Predictions of a model fitted to DFT for real and hypothetical materials (not first-principles results).

ML-r2SCAN run on CdHfAs2 (R-3m) finished: minimum Drude plasma frequency over polarization directions = 2.3 eV